{"formula": "La2ScMgN", "sg": "P-4m2", "xc": "ML-r²SCAN", "elastic modulus c13 [GPa]": 39}
{"formula": "CoCu₇Ni₇Ge₈Pd₈Rh", "sg": "P3m1", "xc": "ML-r²SCAN", "real part of the dielectric function at 633 nm": -5}